Learned estimates of DFT results for materials that may not exist (not calculations).

[ML-r2SCAN] BaAg2Ge (#129): Re εr at 633 nm wavelength = 5